Output of a DFT surrogate for real and hypothetical materials:

MgSiO3 (C2/c), Al on Mg's site, in the growth that favours it most / ML-r2SCAN with HSE06 band edges (remark: further charges may be stable) / formation energy with Fermi level in mid gap -0.26 eV
tetragonal BiLaOS<sub>2</sub>, Na in an interstitial position (Na<sub>i</sub>) / an ML model of the study of a defect (r2SCAN+rVV10, against HSE06's band edges) (remark: further charges may be stable) / defect's formation energy in mid-gap, under the growth that favours it 0.97 eV
BaGa3SeS7 (P-31m), interstitial H / an ML model of the study of a defect (r2SCAN+rVV10, against HSE06's band edges) (remark: further charges may be stable) / defect's formation energy in mid-gap, under the growth that favours it 0.84 eV
ErFMoO<sub>4</sub> (#14), Pt in an interstitial position (Pt<sub>i</sub>), optimal growth conditions for forming the defect / ML-r2SCAN with HSE06 band edges (remark: further charges may be stable) / formation energy with Fermi level in mid gap 2.87 eV
BeCu<sub>2</sub>SiTe<sub>4</sub> (#121), H in an interstitial position (H<sub>i</sub>), optimal growth conditions for forming the defect / ML-r2SCAN+rVV10 with HSE06 band edges (remark: further charges may be stable) / formation energy with Fermi level in mid gap 1.56 eV
AsF<sub>6</sub>K (#166), substitutional O on the F site (O<sub>F</sub>), optimal growth conditions for forming the defect / ML-r2SCAN with HSE06 band edges (remark: further charges may be stable) / formation energy with Fermi level in mid gap 1.98 eV
Pt<sub>3</sub>Se<sub>8</sub>Ta<sub>2</sub> (#55), substitutional Te on the Se site (Te<sub>Se</sub>), optimal growth conditions for forming the defect / ML-r2SCAN with HSE06 band edges (remark: further charges may be stable) / formation energy with Fermi level in mid gap 0.08 eV
BaNi<sub>2</sub>O<sub>3</sub> (#71), Ba interstitial (Ba<sub>i</sub>), optimal growth conditions for forming the defect / ML-r2SCAN with HSE06 band edges (remark: further charges may be stable) / formation energy with Fermi level in mid gap 7.72 eV
Ag<sub>2</sub>BGaS<sub>4</sub> (#82), substitutional Mg on the Ga site (Mg<sub>Ga</sub>), optimal growth conditions for forming the defect / ML-r2SCAN with HSE06 band edges (remark: further charges may be stable) / formation energy with Fermi level in mid gap -0.11 eV
AsPSiZn (#24), substitutional Ge on the As site (Ge<sub>As</sub>), optimal growth conditions for forming the defect / ML-r2SCAN with HSE06 band edges (remark: further charges may be stable) / formation energy with Fermi level in mid gap 0.82 eV
TiGe7O16 (Immm), interstitial Ge, in the growth that favours it most / ML-r2SCAN with HSE06 band edges (remark: further charges may be stable) / formation energy with Fermi level in mid gap 1.45 eV
RhS<sub>4</sub>ScSr (#62), H in an interstitial position (H<sub>i</sub>) / an ML model of the study of a defect (r2SCAN+rVV10, against HSE06's band edges) (remark: further charges may be stable) / defect's formation energy in mid-gap, under the growth that favours it 1.31 eV
Ag<sub>2</sub>Li<sub>2</sub>Mg<sub>3</sub>S<sub>5</sub> (#160), substitutional Cl on the S site (Cl<sub>S</sub>) / an ML model of the study of a defect (r2SCAN, against HSE06's band edges, with one trapped carrier's self-interaction removed) (remark: further charges may be stable) / defect's formation energy in mid-gap, under the growth that favours it 1.07 eV
C<sub>9</sub>H<sub>8</sub>N<sub>4</sub> (#86), N-on-C antisite (N<sub>C</sub>), optimal growth conditions for forming the defect / ML-r2SCAN with HSE06 band edges (remark: further charges may be stable) / formation energy with Fermi level in mid gap 1.77 eV
BeLa<sub>2</sub>O<sub>4</sub> (#139), substitutional Cr on the La site (Cr<sub>La</sub>), optimal growth conditions for forming the defect / ML-r2SCAN with HSE06 band edges (remark: further charges may be stable) / formation energy with Fermi level in mid gap 2.38 eV
CuErS<sub>3</sub>Sr (#63), S-on-Sr antisite (S<sub>Sr</sub>), optimal growth conditions for forming the defect / ML-r2SCAN+rVV10 with HSE06 band edges (remark: further charges may be stable) / formation energy with Fermi level in mid gap 1.55 eV